Compound; Space group; Case; Method; Remark; Formation energy with Fermi level in mid gap [eV]
HfS₂; Fd3̄m; Bi_S, in the growth that favours it most; ML-r²SCAN with HSE06 band edges; further charges may be stable; 1.07
AlTaO₄; P2/c; V_O, in the growth that favours it most; ML-r²SCAN with HSE06 band edges; further charges may be stable; 0.08
Ca₂(Se₂O₅)(SeO₃); P1̄; Pm_Ca, in the growth that favours it most; ML-r²SCAN with HSE06 band edges; further charges may be stable; 0.60
Ac₄Zr₃O₁₂; P1; Zr_Ac, in the growth that favours it most; ML-r²SCAN with HSE06 band edges; further charges may be stable; -0.84